## WSSe monolayer (Se side down) contacted by Rh (110)
ML-r²SCAN+rVV10 with HSE06 band edges results
remark: this method failed a lab check
electron barrier height: 1.08 eV